Estimates, from a fitted model

Columns: ML-estimated band gap energy [eV]; ML-estimated electronic dielectric constant; ML-estimated compression modulus [GPa]
Rb₂Pt₃Se₄: 1.6, 6.6, 21.4
SnCu₂MgSe₄: 1.2, 7.9, 56
O4Ru2S0.02Se0.98: 1.2, 7.8, 133
LiNB₁₄: 2.3, 6.8, 185
Bi₁.₂Sc₀.₈S₃: 1.2, 9.7, 47.6
YBSb₂O₈: 3.6, 3.50, 133
cubic Hf₀.₆Sn₀.₄O₂ (space group #225): 4.7, 4.26, 219
Cr₀.₀₆Cd₀.₉₄Tl₂GeSe₄: 1.5, 8.5, 26.4
Fe₂Se₃O₈: 2.7, 3.91, 31.4
ZnMnSe₂: 2.9, 5.8, 56
Ca₂RbBBr₂O₃: 6.4, 2.48, 29.6
Na2SiGa2S6: 3.6, 4.19, 29.2
AlNaRb₂P₂: 1.9, 5.5, 26.5
orthorhombic CaZrS₂.₂₇O₀.₇₃ (space group #62): 2.5, 6.7, 86
BaH0.94F0.06Br: 4.6, 3.71, 31.2
Mg2SmSbSe5: 1.4, 8.3, 49.9